Surrogate-model predictions

[ML-HSE06] baddeleyite (ZrO2), single Sn atom replacing Zr next to substitutional Ga on the Zr site: stabilization energy of the pair in Ga_Zr(+1) + Sn_Zr(0) → Ga_Zr–Sn_Zr(+1) = 0.3 eV